formula, space group, functional, interband ε2 (1 eV)
InRh3Y2, No. 123, ML-r2SCAN, 37.4
PrTe8Zr4, No. 5, ML-r2SCAN, 7.2
Pt2Rh2Ru, No. 194, ML-r2SCAN, 83
Sr2PdGaSb2, I-42m, ML-r2SCAN+rVV10, 7.5
AuBi4La5PtY5, No. 166, ML-r2SCAN+rVV10, 22.9
Be3Ni9Si4, No. 123, ML-r2SCAN, 21.6
InMgPdZr, No. 216, ML-r2SCAN, 25.1
MgZrCo2Al2, P312, ML-r2SCAN, 32.5
Al11CaCo12La2P5, No. 6, ML-r2SCAN, 26.5
Al4CoMg7Sc21, No. 164, ML-r2SCAN, 37.9
Nb2Rh5Si, No. 55, ML-r2SCAN, 29.8
AgAl4In, No. 216, ML-r2SCAN, 84
Au5Y, No. 216, ML-r2SCAN, 29.5
LaRuSb3, No. 221, ML-r2SCAN, 27.9
RhFe3Ge2, Pm, ML-r2SCAN, 35.8
CaCoAuN, P4/nmm, ML-r2SCAN, 23.8